Machine-learning estimates, not calculations

Calculations on V_Te-mediated N_Te diffusion in zinc-blende CdTe in #216 (singly positive) with ML-predicted r²SCAN yield a migration barrier of 1.49 eV.
With estimated HSE06, we obtain for interstitial W (W_i) diffusion in 3C-SiC in #216 (net charge 0) a migration barrier of 2.28 eV.
Calculations on interstitial Ti (Ti_i) diffusion in rock-salt MgO in #225 (singly positive) with ML-r²SCAN yield a migration barrier of 0.9 eV.
With estimated r²SCAN, we obtain for interstitial Pt (Pt_i) diffusion in rutile GeO2 in #136 (net charge 0) a migration barrier of 0.89 eV.
Calculations on interstitial In (In_i) diffusion in zinc-blende ZnTe in #216 (singly positive) with ML-estimated r²SCAN yield a migration barrier of 1.05 eV.
With ML-estimated HSE06, we obtain for Hf migration by the interstitial mechanism in ZnSe in F-43m (zinc-blende, charge +4) a migration barrier of 1.82 eV.
With surrogate HSE06, we obtain for interstitial W (W_i) diffusion in zinc-blende AlAs in #216 (singly positive) a migration barrier of 1.36 eV.
Calculations on As migration by the interstitial mechanism in YOF in R-3m (rhombohedral, charge +1) with ML-HSE06 yield a migration barrier of 1.48 eV.
Calculations on Cu migration by the vacancy mechanism in HfO2 in Pca21 (polar orthorhombic, on Hf's site, paired with a vacancy of Hf, charge -6) with ML-predicted HSE06 yield a migration barrier of 2.36 eV.
Calculations on S migration by the interstitial mechanism in GaP in F-43m (zinc-blende, charge 0) with estimated r²SCAN yield a migration barrier of 1.08 eV.
Calculations on Au migration by the interstitial mechanism in ZrO2 in P42/nmc (tetragonal, charge +1) with estimated r²SCAN yield a migration barrier of 1.67 eV.
Calculations on interstitial Mn (Mn_i) diffusion in diamond-cubic C in #227 (doubly positive) with ML-estimated HSE06 yield a migration barrier of 1.9 eV.
Calculations on V_In-mediated Sr_In diffusion in zinc-blende InP in #216 (net charge -4) with estimated HSE06 yield a migration barrier of 2.06 eV.
With estimated r²SCAN, we obtain for interstitial Pt (Pt_i) diffusion in zinc-blende GaSb in #216 (net charge 0) a migration barrier of 0.56 eV.